Estimates, from a fitted model

Columns: ML-estimated lattice constant c [ångströms]; ML-estimated formation enthalpy [eV per atom]
FNaO3RbV (P-62m, hexagonal): 6.43 -2.5
Er10Mo3Ru (P6_3/mmc, hexagonal): 8.89 -0.13
K3GaBr6 (P-31c): 11.89 -1.7
BaK3O2 (P4_12_12, tetragonal): 8.56 -1.6
Bi2GaIn (I-42d): 12.18 -0.03
CCoLi (P6_3/mmc, hexagonal): 5.93 -0.06
CaRu2Si2 (I4/mmm, tetragonal): 9.80 -0.72
C3Ga7N3 (P6_3mc, hexagonal): 18.46 -0.21
SmB2Pt3 (P6/mmm): 3.881 -0.66
CoGa0.05B1.95 (P6/mmm, hexagonal): 5.16 -0.21
EuFe2Ge2 (I4/mmm, tetragonal): 11.51 -0.43
AgAsGeHf (P4/nmm, tetragonal): 9.40 -0.53
AlBaBiMnO6 (R-3c, rhombohedral): 13.30 -2.4
Ag3C6CoKN6 (P312, trigonal): 8.24 0.20
Co3K2Se2 (R-3m, rhombohedral): 15.98 -0.57
C2KNaPt (P-3m1, trigonal): 5.23 -0.11
SmAl0.42Ge0.96Ga0.63 (I4_1md, tetragonal): 14.14 -0.73
CTiTm (P4/nmm, tetragonal): 8.09 -0.64
AlBaO4Rh (P6_3, hexagonal): 7.42 -2.5
SrMgSbF (P4/nmm): 9.96 -2.1